Estimates for ideal, clean interfaces

According to estimated r²SCAN+rVV10, a film of ScSe(100) on GaAs(110) (remark: this method failed a lab check: work of separation) has a work of separation of 1.01 J/m².
According to estimated r²SCAN+rVV10, Im-3m Li(110) on Fd-3m LaRh2(110) has a work of separation of 1.98 J/m².
At the estimated r²SCAN+rVV10 level, a film of CuAl₂(110) on KZnF₃(100) (remark: this method failed a lab check: work of separation) shows a work of separation of 1.34 J/m².
According to estimated r²SCAN+rVV10, a film of HgIn(10-14) on hexagonal NbN(10-10) has a work of separation of 1.05 J/m².
According to estimated r²SCAN+rVV10, C2/m TiO(20-1) on I-4 Ni3P(110) has a work of separation of 3.05 J/m².
At the estimated r²SCAN+rVV10 level, a film of Zr(0001) on NbPd₃(112) shows a work of separation of 4.18 J/m².
At the estimated r²SCAN+rVV10 level, a film of Ga₂AsP(100) [zincblende (110)] on cubic ZnS(110) shows a work of separation of 1.68 J/m².
According to estimated r²SCAN+rVV10, a film of InGaAs₂(001) [zincblende (100)] on SrO₂(001) has a work of separation of 0.57 J/m².
At the estimated r²SCAN+rVV10 level, a film of YPt₃(110) on AgI(110) (remark: this method failed a lab check: work of separation) shows a work of separation of 1.62 J/m².
According to estimated r²SCAN+rVV10, Fm-3m ZrN(100) on Fd-3m Bi2Ru2O7(100) has a work of separation of 2.99 J/m².
At the estimated r²SCAN+rVV10 level, a film of PbS(110) on GeS(001) shows a work of separation of 0.39 J/m².
At the estimated r²SCAN+rVV10 level, a film of NiSi(111) on Pd₂B(010) shows a work of separation of 3.22 J/m².
At the estimated r²SCAN+rVV10 level, P63/mcm Hf5Si3(10-10) on Pm-3n Nb3Sn(110) shows a work of separation of 5.3 J/m².
At the estimated r²SCAN+rVV10 level, Ir(111) in contact with Y-terminated YB₂(0001) (remark: this method has passed no lab check, and failed one on pairs that react) shows a work of separation of 4.4 J/m².
At the estimated r²SCAN+rVV10 level, a film of ZnF₂(100) on Li₂S(110) shows a work of separation of 1.26 J/m².
According to estimated r²SCAN+rVV10, a film of YMg(110) on NbRh₃(111) has a work of separation of 3.63 J/m².